Estimates, from a fitted model

Each compound, then its ML-estimated elastic constant C11 [GPa]
F$_{6}$Se is 8.9
Au$_{0.2}$Ti$_{0.8}$C$_{0.91}$ (#225) is 412
TaVMo is 340
YbH$_{3}$ is 118
NdMn$_{2}$Ga is 116
Ca$_{9}$Cr$_{2}$W$_{3}$O$_{21}$ is 198
Mo$_{3}$Sb$_{5.56}$Te$_{1.44}$ (#229) is 179
GaZn$_{2}$ is 117
Dy2O7Zr2 is 313
Cs$_{3}$LiCr$_{2}$O$_{8}$ is 46.3
CoCuAu$_{2}$ is 188
Sr$_{5}$Al$_{2}$Ge$_{4}$ is 95
RbBaF$_{3}$ is 71
Pr$_{3}$Ga is 63
Al$_{2}$Bi$_{3}$Sb$_{5}$ is 77
YbY3 is 49.1